Properties predicted by machine learning for real and hypothetical materials (not calculations)

| Crystal | Symmetry | System | Method | Remark | Result |
|---|---|---|---|---|---|
| Ti7TaTe3O7 | P-1 | - | ML-DFT (r2SCAN) | - | mean linear thermal expansion at 300 K 8.9 ppm/K |
| C4H8Cl2O2Sn | P21/c | - | ML-r²SCAN+rVV10 | - | hole mass 4.9 m_e |
| Tl2SeO3 | C2/m | - | ML-r²SCAN+rVV10 | - | electron effective mass 0.65 electron masses |
| Pb2P2S6 | P21/c | - | ML-r²SCAN+rVV10 | - | shear modulus 16.8 GPa |
| BaDy2NiO5 | P-3m1 | - | ML-r²SCAN+U | - | electron effective mass 1.51 electron masses |
| TaZrO3F3 | Pnma | - | ML-DFT (r2SCAN) | - | formation energy -3.57 eV per atom |
| SnY5Te4 | I4/m | - | ML-DFT (r2SCAN) | - | phonon-limited resistivity at 300 K 31.0 μΩ cm |
| PdZn/AlGaN2(10-10) Schottky junction | - | - | ML-r²SCAN with HSE06 band edges | this method failed a lab check | electron barrier 2.21 eV |
| VPd2/GaN(10-10) Schottky junction | - | - | ML-DFT (r2SCAN) | - | interface energy 1.41 J/m² |
| AgLaSrSe2S | Cmcm | hydrogen interstitial (H_i), in the growth that favours it most | ML-r²SCAN+rVV10 with HSE06 band edges | further charges may be stable | formation energy with Fermi level in mid gap 1.73 eV |
| Al2SrTe2S2 | P21/m | - | ML-r²SCAN+rVV10 | without LO-TO splitting | highest zone-center phonon 486 cm⁻¹ |
| amorphous germanium-silicon-sulfur (16 at.% Ge, 44 at.% Si and 40 at.% S) | - | - | ML-r²SCAN+D3 | a learned potential made the glass | predicted gap without tail states 1.74 eV |
| RbLiZnP2O7 | Pmc21 | - | ML-DFT (r2SCAN) | - | predicted band gap 5.05 eV |
| orthorhombic SrH2(001) with a tetragonal InGaP2(112) [zincblende (110)] overlayer, lattice match 2 | - | - | ML-r²SCAN+rVV10 | this method failed a lab check | work of separation 1.04 J/m² |
| Ga2Ir3Fe | P4/mmm | iridium interstitial migration, path: the easiest | ML-r²SCAN on a learned potential's paths | - | migration barrier 0.68 eV |
| ZrZn2OAs2 | Cmc21 | - | ML-DFT (r2SCAN) | - | electronic permittivity 11.0 |
| Ta | Im-3m | dilute Zr solute | ML-DFT (r2SCAN) | - | heat of solution from its element 0.67 eV |
| Al3SbSe3 | Pm | - | ML-r²SCAN+rVV10 | - | predicted band gap 1.33 eV |
| Y4Zr12Ga2Os6C5 | Cm | - | ML-DFT (r2SCAN) | - | bulk modulus 147 GPa |
| Au5Ir3Sc4ZrLa(112) | P4/mmm | - | ML-DFT (r2SCAN) | - | surface energy 1.29 J/m² |
| ZnCo2Pa | Fm-3m | - | ML-hybrid DFT (HSE06) | - | predicted band gap 0.00 eV |
| CuPrP2(112) | P4/nmm | - | ML-RPBE | - | adsorption energy of H by RPBE -0.27 eV |
| Ir5AlP | P4/mmm | - | ML-DFT (r2SCAN) | - | phonon-limited resistivity at 300 K 27.7 μΩ cm |
| Ta3Rh6C6S2Br(0001) | P63/mmc | - | ML-DFT (r2SCAN) | - | work function 5.19 eV |